Ba2V2(SeO5)3? ML-estimated band gap is 3.55 eV.

The ML-estimated band gap of Ba1.7Hg0.3HfS4 [I4/mmm] (room temperature) is 1.59 electronvolts.

In addition, the ML-estimated forbidden gap of orthorhombic Ba3As3ClO10 (Pca2_1, orthorhombic) is 4.74 eV.

Specification: ML-estimated band-gap energy of MgAlGeAs3, 1.44 eV

Short answer: ML-estimated E_g of KNi3Sn2O6 is 0.9 electron-volts.

Under ambient conditions, Lu2Si0.3Ge1.7O7 has an ML-estimated forbidden gap of 5.46 electron-volts.

It is known that Li2La2GeS6 has an ML-estimated band gap of 3.0 electron-volts.

Subject: Rb2Zn(SnS3)2 ML-estimated fundamental gap
Hi, the value is 2.6 electron-volts.

Recall: the ML-estimated band gap of antimony phosphide (SbP) is 1.22 electron volts.